Approximate values: calculated results with some random noise added.

Approximate r2SCAN upper bound on the migration barrier (within the (0 1 0) plane) for La interstitial migration in polar orthorhombic HfO2 (q=+3) (remark: In r2SCAN a form with the displaced host atom further from the guest, or the host further rearranged, lies up to 0.3 eV below the lowest compact form; The r2SCAN search in 96 sites also met a path whose top is at only about 2.9 eV): about 3.63 eV.
The predicted upper bound on the migration barrier (in all three dimensions) for Ca interstitial migration in ordered ferroelectric HfZrO4 (q=+2) (remark: r2SCAN's barrier changed by +0.34 eV from the smaller supercell to the larger, so it may not be converged in the cell's size), using approximate r2SCAN, is about 2.56 eV.
Approximate r2SCAN upper bound on the migration barrier (within the (1 0 0) plane) for S migration by the vacancy mechanism in Si2N2O (Cmc21, orthorhombic, on N's site, paired with a vacancy of N, charge +2) (remark: At the highest saddle the closed shell isn't the lowest electronic state): 4.5 eV.
The upper bound on the migration barrier (in all three dimensions) that approximate r2SCAN assigns to B interstitial migration in bulk 2H-WSe2 (q=-1) is about 3.20 eV.
The approximate r2SCAN number for the upper bound on the migration barrier (in all three dimensions) of Pt interstitial migration in monoclinic ZrO2 (q=+2) is about 3.94 eV.
Estimated upper bound on the migration barrier (in all three dimensions) for Si migration by the interstitial mechanism in La2O3 (P-3m1, hexagonal, charge +4) (remark: The lowest form's or the saddle's largest moves, in the smaller cell and then in HSE06, add up to over 0.8 Å, so HSE06's value is less sure) (approximate r2SCAN): 2.6 eV.
According to approximate r2SCAN, the upper bound on the migration barrier (in all three dimensions) for Pt interstitial migration in rhombohedral YOF (q=0) equals 1.99 eV.
When Ta interstitial migration in orthorhombic Si2N2O (q=+2, unpaired electrons: 3) is treated with approximate r2SCAN, the upper bound on the migration barrier (within the (1 0 0) plane) is about 3.70 eV.
For diffusion of As-site S via As vacancies in ordered zincblende InGaAs2 (q=+2) (remark: The search reached its limit of time before it had tried every likely hop, so a lower path is likelier than usual; The guest and the vacancy have formal charges of one sign, so they may repel, and be kept together only by the definition), we find the approximate r2SCAN upper bound on the migration barrier (in all three dimensions) to be 3.0 eV.
For reference, the approximate r2SCAN upper bound on the migration barrier (in all three dimensions) for diffusion of O-site Cl via O vacancies in monoclinic ZrO2 (q=+3) is about 2.3 eV.
The upper bound on the migration barrier (in all three dimensions) for diffusion of Al-site Ca via Al vacancies in corundum Al2O3 (q=-4) (remark: 2 of the search's elastic bands or relaxations gave no result, which could hide a lower path; The guest and the vacancy have formal charges of one sign, so they may repel, and be kept together only by the definition), according to approximate r2SCAN, is 2.76 eV.
Note that the approximate r2SCAN upper bound on the migration barrier (within the (0 0 1) plane) for N migration by the vacancy mechanism in InGaAs2 (P-4m2, ordered zinc-blende, on As's site, paired with a vacancy of As, charge +1) is about 3.3 eV.
The upper bound on the migration barrier (within the (0 0 1) plane) obtained with approximate r2SCAN for diffusion of Al-site Ca via Al vacancies in θ-Al2O3 (q=-4) (remark: r2SCAN's barrier changed by +0.33 eV from the smaller supercell to the larger, so it may not be converged in the cell's size) is about 3.9 eV.
[approximate r2SCAN] The upper bound on the migration barrier (in all three dimensions) for Mo migration by the interstitial mechanism in SnO2 (P42/mnm, rutile, charge +3, unpaired electrons: 3) (remark: At the lowest form or the saddle a carrier is only weakly bound, and spreads over much of the supercell; If the spin changes on the way, to 1 unpaired electrons, the barrier in r2SCAN could be as low as 1.38 eV; If the spin changes on the way, to 1 unpaired electrons, the barrier in HSE06 could be as low as 1.51 eV) is about 2.0 eV.
